ML-HSE06 with spin–orbit coupling gives the In0.0625Al0.9375As0.5625P0.4375/Zn0.75Hg0.25S interface on a (001) GaAs substrate (remark: this method failed a lab check) an electron barrier from the first layer into the second of -0.42 eV. ML-DFT (r2SCAN) predicts that AlGeP (No. 156) has a bulk modulus of 82 GPa.